Approximate values from a learned model for materials that may not exist

According to ML-r2SCAN+rVV10, an orthorhombic Bi2SiO5(100)/SiO2(101) (I-42d) junction has an interface dipole of -2.8 eV.

According to ML-r2SCAN+rVV10, a hexagonal Hf(10-10)/rhombohedral RbLuSe2(0001) junction, fit 2 has an interface dipole of 2.2 eV.

According to ML-r2SCAN+rVV10, a cubic Pt(110)/monoclinic SrSiO3(100) junction, fit 4 has an interface dipole of 2.1 eV.

At the ML-r2SCAN+rVV10 level, P41212 SiO2(001) on I-42d ZnGeAs2(101) shows an interface dipole of 2.2 eV.

At the ML-r2SCAN+rVV10 level, an orthorhombic Rh2O3(100)/rhombohedral InF3(01-12) junction, fit 2 shows an interface dipole of -1.5 eV.

At the ML-r2SCAN+rVV10 level, Fm-3m TaC(100) on C2/c BiVO4(110), fit 3 shows an interface dipole of -0.1 eV.

According to ML-r2SCAN+rVV10, a cubic PtAl(100)/cubic CaS(100) junction, fit 2 has an interface dipole of 1.3 eV.

According to ML-r2SCAN+rVV10, a HfO2(100) (Pca2_1)/tetragonal La2Pd2O5(110) junction has an interface dipole of 2.1 eV.

At the ML-r2SCAN+rVV10 level, a rhombohedral In6WO12(11-20)/monoclinic Ag2ZnSiO4(010) junction shows an interface dipole of -0.9 eV.

At the ML-r2SCAN+rVV10 level, a tetragonal V5Si3(101)/cubic PbTe(100) junction shows an interface dipole of -0.1 eV.

At the ML-r2SCAN+rVV10 level, an orthorhombic SrHfO3(010)/orthorhombic SiS2(010) junction shows an interface dipole of 0.7 eV.

At the ML-r2SCAN+rVV10 level, a cubic CaO(100)/orthorhombic NaMgF3(010) junction shows an interface dipole of -1.0 eV.

At the ML-r2SCAN+rVV10 level, an orthorhombic YAlO3(100)/cubic La2O3(110) junction shows an interface dipole of 1.8 eV.

According to ML-r2SCAN+rVV10, a rhombohedral KLaTe2(01-12)/cubic SiGe(110) junction, fit 2 has an interface dipole of -1.3 eV.

At the ML-r2SCAN+rVV10 level, an orthorhombic Cu3Ge(100)/tetragonal CuGaS2(110) junction shows an interface dipole of -0.1 eV.

At the ML-r2SCAN+rVV10 level, a cubic SrPd2(111)/rhombohedral NaTmS2(10-14) junction shows an interface dipole of -0.2 eV.

At the ML-r2SCAN+rVV10 level, a tetragonal Ca3BN3(110)/tetragonal MgTa2O6(100) junction shows an interface dipole of -2.3 eV.

At the ML-r2SCAN+rVV10 level, Fm-3m PtSn2(111) on Pnma Sb2S3(100) shows an interface dipole of -0.1 eV.

According to ML-r2SCAN+rVV10, a cubic Na(111)/cubic Na2S(111) junction has an interface dipole of 1.1 eV.

At the ML-r2SCAN+rVV10 level, an orthorhombic Ti9Se2(010)/monoclinic GdTaO4(11-1) junction shows an interface dipole of 0.3 eV.

According to ML-r2SCAN+rVV10, a tetragonal BaTe3(001)/rhombohedral AlF3(0001) junction, fit 2 has an interface dipole of -2.0 eV.

At the ML-r2SCAN+rVV10 level, a tetragonal NbAs(101)/trigonal Se(10-10) junction shows an interface dipole of -0.6 eV.

At the ML-r2SCAN+rVV10 level, P63/mmc Ti2AlC(0001) on Cmcm MgTi2O5(001) shows an interface dipole of 1.5 eV.

At the ML-r2SCAN+rVV10 level, a rhombohedral IrF3(11-20)/cubic YPtSb(110) junction shows an interface dipole of 3.1 eV.